Estimates for ideal, clean interfaces

1. orthorhombic LaRh(111) on hexagonal Mg(0001): ML-estimated r2SCAN+rVV10 separation work 1.6 J m⁻²
2. Fm-3m Co(110) on Pbcn AlTaO4(010): ML-estimated r2SCAN+rVV10 (remark: this method failed a lab check: work of separation) separation work 1.4 J m⁻²
3. orthorhombic W2C(101) on rhombohedral Sr2NI(0001): ML-estimated r2SCAN+rVV10 (remark: this method failed a lab check: work of separation) separation work 0.6 J m⁻²
4. cubic Co2MnSi(111) on orthorhombic TlF3(101): ML-estimated r2SCAN+rVV10 (remark: this method failed a lab check: work of separation) separation work 3.9 J m⁻²
5. cubic Pb(111) on hexagonal Nb5N6(0001): ML-estimated r2SCAN+rVV10 separation work 1.6 J m⁻²
6. cubic RuAl(110) on tetragonal MnIr(110): ML-estimated r2SCAN+rVV10 separation work 4.7 J m⁻²
7. cubic TiIr3(111) on tetragonal MoO2(100): ML-estimated r2SCAN+rVV10 separation work 2.7 J m⁻²
8. monoclinic TaTe2(20-1) on cubic SrTl(111): ML-estimated r2SCAN+rVV10 separation work 1.1 J m⁻²
9. tetragonal La2BiO2(103) on hexagonal Mg(0001): ML-estimated r2SCAN+rVV10 separation work 0.9 J m⁻²
10. C2/c Ta6S(100) on R-3c IrF3(01-12): ML-estimated r2SCAN+rVV10 (remark: this method failed a lab check: work of separation) separation work 3.3 J m⁻²
11. orthorhombic Ti3B4(001) on hexagonal Ti2AlN(10-10): ML-estimated r2SCAN+rVV10 separation work 2.6 J m⁻²
12. I4/mmm La2BiO2(103) on Fd-3m Ge(110): ML-estimated r2SCAN+rVV10 (remark: this method failed a lab check: work of separation) separation work 1.2 J m⁻²
13. P63/mmc C(0001) on Fm-3m NiO(100): ML-estimated r2SCAN+rVV10 (remark: this method failed a lab check: work of separation) separation work 0.6 J m⁻²
14. tetragonal Nb5Se4(100) on cubic PdGa(110): ML-estimated r2SCAN+rVV10 separation work 1.2 J m⁻²
15. tetragonal Ta2Ni(211) on hexagonal Zr2InN(0001): ML-estimated r2SCAN+rVV10 separation work 4.3 J m⁻²
16. hexagonal InN(0001)B on rhombohedral Sb2Te2Se(0001): ML-estimated r2SCAN+rVV10 separation work 0.5 J m⁻²
17. cubic AlAs(110) on cubic Cu3NbSe4(110): ML-estimated r2SCAN+rVV10 separation work 0.8 J m⁻²
18. orthorhombic Ti6Ge5(011) on trigonal CaI2(0001): ML-estimated r2SCAN+rVV10 (remark: this method failed a lab check: work of separation) separation work 0.3 J m⁻²
19. Ibam SiS2(010) on Cmc21 BaZnF4(010): ML-estimated r2SCAN+rVV10 separation work 0.2 J m⁻²
20. tetragonal BaSrTi2O6(100) [perovskite (110)] on rhombohedral NaInS2(10-14): ML-estimated r2SCAN+rVV10 separation work 0.6 J m⁻²
21. Cu(001)/InTaO4(010) interface: ML-estimated r2SCAN+rVV10 (remark: this method failed a lab check: a work of adhesion's change between two substrates) ideal work of separation (W_sep) 1.5 J m⁻²
22. hexagonal ThNi2(0001) on orthorhombic PdSi(011): ML-estimated r2SCAN+rVV10 separation work 3.7 J m⁻²
23. cubic Na(110) on hexagonal Ru(0001): ML-estimated r2SCAN+rVV10 separation work 1.6 J m⁻²
24. cubic Al(100) on hexagonal NiAs(10-11): ML-estimated r2SCAN+rVV10 separation work 2.5 J m⁻²